Machine-learning estimates, not calculations

1. germanium, first-neighbour pair formed by Fe at an interstitial site and a single Se atom replacing Ge: ML-predicted HSE06 (remark: shallow levels aren't counted) ε(+2/+1) referenced to the valence band edge 0.64 eV